# Properties predicted by machine learning for possibly hypothetical materials (not calculations)

With ML-r2SCAN+rVV10, we obtain for the (111) surface of TmS2 [P4/nmm] a workfunction of 4.62 eV.